Estimates for ideal, clean interfaces

Calculations on Ta₂N(112̄1̄) on a TaSb₂(101̄) substrate with ML-r²SCAN+rVV10 yield an interface separation energy of 2.17 J m-2.

Calculations on SrNb₄O₆(001) on a NaMgAs(001) substrate with ML-r²SCAN+rVV10 (remark: this method failed a lab check: work of separation) yield an interface separation energy of 1.71 J m-2.

Calculations on Fm-3m Pd(110) on P-3m1 Ta2C(0001) with ML-r²SCAN+rVV10 yield an interface separation energy of 5.35 J m-2.

Calculations on SrHg(110) on an YMg(100) substrate with ML-r²SCAN+rVV10 yield an interface separation energy of 1.49 J m-2.